These calculated values have been blurred a little, so none is exact

approximate HSE06 predicts that the nearest-neighbour pair of Mg occupying one Zn site and Mg on the Zn sublattice in wurtzite ZnO has a E_B (neutral) of 0.42 eV.